Estimates, from a fitted model

# ML-estimated elastic stiffness c_13 [GPa]; ML-estimated mean atomic volume [Å^3]; ML-estimated linear thermal expansion coefficient [10⁻⁶ K⁻¹]; ML-estimated heat of formation [eV/atom]; ML-estimated shear modulus [GPa]
hexagonal RbZnCl3 (rubidium zinc chloride) (P63/mmc, No. 194) = 8.9, 27.9, 31.8, -1.8, 7.6
YbB2IO4 = 25.1, 14.51, 9.9, -2.7, 33.6